Learned estimates of DFT results for materials that may not exist (not calculations)

Calculations on Mn in the Ta matrix (T = 550 K) with ML-DFT-r2SCAN yield a free energy of segregation to grain boundaries of -0.71 eV.
Calculations on the (010) surface of orthorhombic ZnGaAlO4 [Cmcm] (from the bulk band edges) with ML-DFT-r2SCAN yield an ionization energy of 8.24 eV.